# Learned estimates of DFT results

At the ML-r2SCAN+U level, Li2CeF5 (C2/c) (remark: without LO-TO splitting) shows a highest Γ-point phonon frequency of 522 cm^-1. According to ML-r2SCAN, amorphous Si73La27 oxynitride with 33% N (remark: a learned potential made the glass) has a predicted E_gap (incl. tail states) of 3.3 eV. At the ML-r2SCAN with HSE06 band edges level, SiGe(110) with a MnSi overlayer (remark: this method failed a lab check) shows an electron barrier height of 0.6 eV. At the ML-r2SCAN level, the (2-1-11) surface of Fe2Rh7 (P-31m) shows an E_vac − EF of 5.0 eV. According to ML-r2SCAN, Hf3AlN (Cmcm) has an orientation-averaged linear expansion coefficient α(300 K) of 7 10⁻⁶/K. According to ML-r2SCAN, CdZnTe2(001) with a TaNi2 overlayer has an interface energy per unit area of 1.2 J/m2. According to ML-r2SCAN+rVV10, amorphous Ga47Se53 (remark: a learned potential made the glass) has a mass density (ρ) of 4.9 g/cm3. According to ML-r2SCAN, YHf7O16 (Fm-3m) has a B0 of 234 GPa.